Estimates, from a fitted model

# ML-estimated bulk modulus K [GPa]; ML-estimated polycrystalline shear modulus [GPa]
BeAs = 90 68
GdP7Mo3 = 160 101
Ca$_{0.95}$Sr$_{0.05}$MoO$_4$ = 80 38.2
Ru$_4$PrSi$_{12}$ = 170 100
BaRbPO$_4$ = 53 25.5
Co$_3$Fe$_5$Sr$_9$Rb$_2$O$_{22}$ = 110 44.4
NaHo₀.₃₈Fe₀.₆₂Ge₂O₆ = 100 39.6
NSnZr$_2$ = 160 72
GeCl2 = 19 9.1
PtRbKBr$_6$ = 13 6.2
PtMgBa$_3$O$_6$ = 110 52
Rb$_4$Si$_{24}$ = 80 51
AuH$_4$O$_2$Br$_3$ = 13 5.6
Ba$_2$YZn$_4$O$_8$ = 110 48.8
Pr$_2$K$_6$Si$_6$GeO$_{20}$ = 63 33.0
Sn$_{14}$Ti$_3$Mn$_6$Gd$_6$ = 71 41.7
CaCuSi2S6 = 47 23.1
Lu2TeS2 = 54 27.8
WYNaF$_{10}$ = 34 17.2
BiPbO$_2$N = 80 45.4
SrH4SO6 = 41 15.2
GaO$_2$ = 190 81
Co$_{11}$Dy$_3$Si$_4$ = 150 75
Mo3Sb4.13Te2.87 = 100 56
Ca$_5$Se$_6$O$_{17}$ = 53 29.4
VI$_5$ = 10 5.8
Pd$_{2.2}$Co$_{0.8}$S = 140 41.2
SbAg$_2$I$_3$F$_2$ = 20 7.5
Cr$_2$Cu$_3$ = 130 58
FeBi$_2$S$_4$ = 40 19.6
NiBa$_2$SeO$_6$ = 90 44.1
Ca$_{0.95}$Sr$_{0.06}$Sn$_{1.01}$Fe$_{0.01}$Si$_{0.98}$O$_5$ = 120 57